Properties predicted by machine learning for real and hypothetical materials (not first-principles results):

MgCd2ZnSe4 (space group I-4), Ti on Cd's site, in the growth that favours it most; ML-r²SCAN+rVV10 with HSE06 band edges (remark: further charges may be stable); defect formation energy E^f for a mid-gap Fermi level: 0.75 eV
64.9MgO·22.1Nb$_{2}$O$_{5}$·7.8Bi$_{2}$O$_{3}$·5.2SiO$_{2}$ glass; ML-r²SCAN+rVV10 (remark: a learned potential made the glass); elastic modulus: 95 GPa
Pt$_{13}$Ru$_{3}$Cu$_{2}$La$_{6}$C$_{6}$ (space group P4/m, tetragonal); ML-r2SCAN meta-GGA; shear modulus of elasticity: 61 GPa
ordered Ca$_{3}$BiAs$_{0.5}$Sb$_{0.5}$ (space group I4mm, tetragonal), Se dopant on a Sb site (Se$_\text{Sb}$); ML-HSE06 hybrid DFT (remark: further charges may be stable); acceptor level (0/-) above E$_{v}$: 1.42 eV
monoclinic MgWO$_{4}$(010)/tetragonal WSi$_{2}$(110), fit 2; ML-r²SCAN+rVV10 (remark: this method failed a lab check); separation work: 1.04 J m-2
NbHf$_{4}$B$_{6}$(151) surface (space group Cmmm, orthorhombic); ML-r2SCAN meta-GGA; surface energy γ: 3.06 J m-2
Cu$_{2}$GeSe$_{2}$S (space group Cc, monoclinic); ML-r2SCAN meta-GGA; shear modulus of elasticity: 31.4 GPa
VAgP$_{2}$S$_{6}$ (space group R3, rhombohedral); ML-r2SCAN meta-GGA; bulk modulus K: 26.4 GPa
Ge$_{0.76}$Pb$_{0.24}$O$_{0.704}$N$_{0.704}$ glass; ML-r²SCAN+rVV10 (remark: a learned potential made the glass); dens.: 5.67 g/cm^3
Fe$_{5}$Sb(11$\bar{2}$) surface (space group C2/m, monoclinic); ML-r2SCAN meta-GGA; workfunction: 4.51 eV
Ga$_{0.375}$Al$_{0.625}$N/Al$_{0.875}$In$_{0.125}$N, coherently strained to (0001)-oriented ZnO; ML-HSE06 with spin–orbit coupling (remark: this method failed a lab check); valence band lineup (Al$_{0.625}$Ga$_{0.375}$N measured from In$_{0.125}$Al$_{0.875}$N): 0.12 eV
CoAl(110) on LaPO4(001) (monazite structure); ML-r²SCAN+rVV10 with HSE06 band edges; φ$_{Bn}$: 3.15 eV
Zr$_{4}$Fe$_{3}$ (space group C2/m, monoclinic); ML-DFT (PBEsol); formation energy from the elements: -0.20 eV per atom
BiYO$_{2}$Se (space group Cmcm, orthorhombic); ML-r2SCAN meta-GGA; shear modulus of elasticity: 43.1 GPa
Sb(0001)–S-ended Ti$_{2}$SC(0001) (211 MAX type) interface; ML-r²SCAN+rVV10 (remark: this method failed a lab check); ideal work of separation (W$_{sep}$): 0.61 J m-2
Ti$_{4}$Lu$_{2}$O$_{11}$ (space group C2/c, monoclinic), F dopant on an O site (F$_\text{O}$); ML-HSE06 hybrid DFT (remark: further charges may be stable); donor level (+/0) above E$_{v}$: 4.01 eV
TiB/ZnS(001) Schottky contact; ML-r²SCAN with HSE06 band edges (remark: this method failed a lab check); φ$_{Bn}$: 1.05 eV
FeYRhPd (space group F-43m); ML-r2SCAN meta-GGA; formation energy from the elements: -0.43 eV per atom
a-SiO$_{2}$/a-HfO$_{2}$ heterostructure with a ternary oxide interlayer of 75 cation% Mo and 25 cation% Ce; ML-r2SCAN meta-GGA (remark: a learned potential made the glass; this method failed a lab check; the HfO2 is largely crystalline); change in threshold voltage: -0.395 V
Au$_{2}$Rh$_{5}$Ir$_{5}$Sc$_{12}$ (space group R$\bar{3}$m, rhombohedral), neutral missing Sc atom (v$_\text{Sc}$), Sc-rich; ML-r2SCAN meta-GGA; ΔE$_{f}$: 2.67 eV
Sb solute in Cu at 750 K; ML-r2SCAN meta-GGA; grain boundary segregation free energy: -0.71 eV
Ge$_{15}$As$_{34}$Sb$_{5}$Se$_{46}$ glass; ML-r²SCAN+D3 (remark: a learned potential made the glass); predicted band gap E$_{g}$ excluding band-tail states: 1.53 eV
KLi7H6N14O42 (space group C2/m); ML-HSE06 hybrid DFT; predicted band-gap energy: 4.87 eV
Nb$_{3}$Hf on top of Al$_{2}$O$_{3}$, interfacial oxygen 4.5 nm⁻²; ML-r2SCAN meta-GGA (remark: a learned potential made the glass); unrelaxed interfacial separation energy per unit area: 2.59 J m-2